Estimates for ideal, clean interfaces

[surrogate r2SCAN+rVV10] I4/mcm Hf2Ge(112) on Fm-3m HfO2(111) (remark: this method failed a lab check: work of separation): work of interfacial separation = 1.65 J m-2